## Be2Ge2As3Sb (space group C2)
ML-r²SCAN results
density: 5.00 g cm⁻³

## In2BiPd4PtPb2Au8 (space group C2/m)
ML-r²SCAN results
Poisson coefficient: 0.407

## GeS2 (space group P21/c), N on S's site
ML-HSE results
remark: further charges may be stable
(0/1-) thermodynamic transition level below the conduction band edge: 2.11 eV

## C12H12I3Si2Sb (space group P-1)
ML-r2SCAN+rVV10 results
predicted a_V (lowest direct gap): 1.06 eV